Machine-learning estimates, not calculations

{"compound": "monoclinic HfO2", "system": "H at an interstitial site with Cu at an interstitial site as its nearest neighbour", "method": "ML-HSE06", "remark": "shallow levels aren't counted", "location of ε(+3/+2) above the valence band edge [eV]": 2.06}